Values estimated by a neural network for possibly hypothetical materials (not simulated directly)

Cs2BaNb2O7 (C2/m, No. 12), (310) facet / ML-r2SCAN / VBM depth below vacuum: 4.3 eV
YSc3Nb4O16 (P1, No. 1), (110) facet / ML-r2SCAN / VBM depth below vacuum: 7.2 eV
Sr4Ca11MgO16 (I4/mmm, No. 139), (105) facet / ML-r2SCAN / VBM depth below vacuum: 3.8 eV
Bi3GaS6 (P2_1/m, No. 11), (10-2) facet / ML-r2SCAN+rVV10 / VBM depth below vacuum: 5.6 eV
Mn2Cd2Si2MoO11 (P-1, No. 2), (001) facet / ML-r2SCAN+U+rVV10 / VBM depth below vacuum: 6.0 eV
Sr6ZnOs2O12 (C2/m, No. 12), (001) facet / ML-r2SCAN / VBM depth below vacuum: 2.8 eV
Ba28Si6Bi6O5 (C2/c, No. 15), (001) facet / ML-r2SCAN / VBM depth below vacuum: 2.1 eV
Hg2PbSi3O9 (P-1, No. 2), (010) facet / ML-r2SCAN / VBM depth below vacuum: 7.0 eV
ScPa4In3O16 (I4_1/amd, No. 141), (213) facet / ML-r2SCAN / VBM depth below vacuum: 6.7 eV
BeCdSn2As4 (I-42m, No. 121), (101) facet / ML-r2SCAN+rVV10 / VBM depth below vacuum: 5.0 eV
BaZnSnSe4 (Ama2), (110) surface / ML-r2SCAN+rVV10 / VBM depth below vacuum: 6.0 eV
AgBi2Se3Cl (P2_1/m, No. 11), (010) facet / ML-r2SCAN+rVV10 / VBM depth below vacuum: 5.5 eV